tetragonal CsSe4Y (space group P4/nbm, no. 125) by ML-DFT (r2SCAN) => electronic permittivity 6.43